Estimates, from a fitted model

Columns: ML-estimated phonon thermal conductivity [W/(m K)]; ML-estimated formation energy [eV/atom]; ML-estimated hardness [HV]
Pt0.99Ir0.01Bi2 2.31 -0.28 440
trigonal Cu2Se4SiSr (P3221) 0.95 -0.90 320
BiGeTe3 0.73 -0.18 100
Cu3Y0.67Sn0.33S4 (I-42m) 2.58 -0.74 260
Ir2TeS 8.6 -0.18 513
Sb2PtI 1.66 -0.40 260
ErP2Pd 4.73 -1.06 570
Fe4N2Sc 8.5 -0.56 900
Mo0.64Ta0.36Se2 9.3 -0.82 330
Cr4GeTe7 1.78 -0.35 290
LuNi0.74Co0.26Sb (F-43m) 3.90 -0.86 715
Nb0.8Co0.97Ni0.03Sb 3.72 -0.35 761
cubic La0.89Fe3.2Ru0.8Sb12.02 (Im-3) 1.45 -0.24 470
tetragonal CeSb0.2Te1.8 (P4/nmm) 1.18 -1.45 190
Sr0.188Ca0.752Fe4Sb12.07 1.54 -0.19 430
AsSiTe3 0.97 -0.11 140
CoSi0.95Ge0.05 7.8 -0.47 1100
BiNaOSe 1.30 -1.11 130
Si0.92Os3.2Fe0.8Sb12.04 1.72 -0.10 512
Sr0.92Fe4As9.632Sb2.408 2.76 -0.30 657
Yb0.94Fe4Sb11.1044S0.9656 1.20 -0.24 430
AlNiSb4 2.67 -0.22 410
CuIn0.7Al0.3Te2 3.71 -0.37 210
Fe2Sb2Sc 4.16 -0.41 410
Ca3InN3 5.1 -0.83 545
BaCu2P2 2.76 -0.66 340
SmHo3Bi2 2.77 -0.88 200
Nd0.85Fe4As1.8Sb10.2 1.30 -0.23 490
Pr2Se5Si 0.98 -1.59 310
CaEu2Sb2 1.43 -1.28 240
Nb0.8Ni0.4Pt0.6Sb 3.64 -0.50 628
LaIn0.3Mg1.7Ni 2.22 -0.31 310